According to ML-r²SCAN+rVV10, orthorhombic AgF2 (#71) has a ΔH_f (incl. SOC) of -1.25 eV/atom.

At the ML-r²SCAN+rVV10 level, orthorhombic ThAg2Sb2F9 (#67) shows an elastic anisotropy index Aᵁ of 2.07.

According to ML-r²SCAN+rVV10, orthorhombic ZnVO3F (#29) has a hole mass parallel to the c-axis of 3.4 m_e.

At the ML-r²SCAN shifted to the HSE06 gap level, trigonal BaGaIO6 (#149) shows a birefringence at 589 nm of 0.027.